Estimates, from a fitted model

For each compound: ML-estimated melting point [K]; ML-estimated thermal conductivity λ [W/(m K)]; ML-estimated linear thermal expansion coefficient [ppm/K]; ML-estimated θ_D [kelvins]; ML-estimated enthalpy of formation [eV/atom]
KSb(PS4)2: 780 1.1 21.6 201 -0.51
NiSb6O10: 1061 2.0 12.1 276 -1.4
CsBeCl3: 646 0.8 36.8 159 -2.0
EuLa2O4: 2165 2.0 12.3 335 -3.6
Mg1.4Tm0.001Mo0.599O4: 1337 3.9 11.8 447 -2.3
F2: 78.0 2.3 44.1 157 -0.22
V2P3Br3O9: 1052 3.4 13.9 320 -2.2
Hf2Ni3: 1577 9 10.4 260 -0.50